Estimates, from a fitted model

# ML-estimated electrical resistivity [μΩ cm]; ML-estimated coefficient of thermal conductivity [W/m·K]; ML-estimated enthalpy of formation [eV per atom]; ML-estimated Young modulus [gigapascals]; ML-estimated bulk modulus K [GPa]
ZnRu5 is 20.8, 41.7, 0.00, 331, 270
RhFeCoSi is 20.5, 43.4, -0.44, 207, 240
InPdO2 is 8.3, 101, -1.27, 140, 160
HgS₀.₀₈Se₀.₉₂ (F4̄3m) is 123, 0.87, -0.22, 38.2, 56
Ti₀.₉Te₀.₁ is 122, 6.2, -0.23, 138, 110
KRe2O6 is 57, 17.4, -1.79, 213, 160
EuSi is 160, 4.69, -0.72, 90, 54
TmNi2Si2Zr is 81, 12.8, -0.90, 212, 140